| Compound | Space group | Theory | Electronic dielectric permittivity ε_el (r2SCAN meta-GGA) |
|---|---|---|---|
| ScCoPbSe2S2 | Pc | ML-r2SCAN | 13.8 |